# Approximate values from a learned model for possibly hypothetical materials (not simulated directly)

ML-r²SCAN+rVV10 run on amorphous As24Ge23S44Te9 (remark: a learned potential made the glass) finished: elastic modulus = 20.7 GPa
ML-r²SCAN+rVV10 run on a-As0.45Te0.43Ge0.12 (remark: a learned potential made the glass) finished: elastic modulus = 21.9 GPa
ML-r²SCAN+rVV10 run on amorphous silicon barium oxynitride (Si0.6Ba0.4O0.61N0.66) (remark: a learned potential made the glass) finished: elastic modulus = 76 GPa
ML-r²SCAN+rVV10 run on a-Co0.81H0.13N0.06 (ρ = 2.289 g/cm³) (remark: a learned potential made the glass) finished: elastic modulus = 177 GPa
ML-r²SCAN+rVV10 run on amorphous Ge22Te62S16 (remark: a learned potential made the glass) finished: elastic modulus = 19.3 GPa
ML-r²SCAN+rVV10 run on amorphous Ge41Ti37Ta22 oxide (remark: a learned potential made the glass) finished: elastic modulus = 75 GPa
ML-DFT-r2SCAN run on Co0.75Ni0.19Hf0.06 metallic glass (remark: a learned potential made the glass; the modulus is about 15% above a fully relaxed glass's) finished: elastic modulus = 152 GPa
ML-r²SCAN+rVV10 run on a-C0.72B0.28 (ρ = 2.563 g/cm³) (remark: a learned potential made the glass) finished: elastic modulus = 371 GPa
ML-r²SCAN+rVV10 run on a-SiGeZrOx (Si:Ge:Zr = 78:14:8) (remark: a learned potential made the glass) finished: elastic modulus = 63 GPa
ML-r²SCAN+rVV10 run on amorphous As40Sn31Al18Zn11 oxide (remark: a learned potential made the glass) finished: elastic modulus = 91 GPa
ML-DFT-r2SCAN run on Zr0.51Nb0.37B0.12 metallic glass (remark: a learned potential made the glass; the modulus is about 15% above a fully relaxed glass's) finished: elastic modulus = 85 GPa
ML-r²SCAN+rVV10 run on amorphous silicon magnesium oxynitride (Si0.89Mg0.11O1.375N0.344) (remark: a learned potential made the glass) finished: elastic modulus = 101 GPa
ML-r²SCAN+rVV10 run on a-Si0.58B0.26P0.16O1.95 (remark: a learned potential made the glass) finished: elastic modulus = 50.5 GPa
ML-r²SCAN+rVV10 run on amorphous Al70Zr17Si13 oxide (remark: a learned potential made the glass) finished: elastic modulus = 139 GPa
ML-r²SCAN+rVV10 run on a-B0.44Al0.3Ti0.26O1.63 (remark: a learned potential made the glass) finished: elastic modulus = 85 GPa
ML-r²SCAN+rVV10 run on amorphous aluminum silicon oxynitride (Al0.61Si0.39O1.032N0.442) (remark: a learned potential made the glass) finished: elastic modulus = 161 GPa